Properties predicted by machine learning for real and hypothetical materials (not simulated directly).

orthorhombic AgGe (Pnma, no. 62)
functional: ML-DFT (r2SCAN)
mean linear CTE at 300 K: 21 ppm/K